Crystal	Space group	Theory	Static dielectric constant
MgCl2·10H2O	C2/m	ML-PBE0	5.56
F4H2Hg	Cmmm	ML-r2SCAN meta-GGA	7.4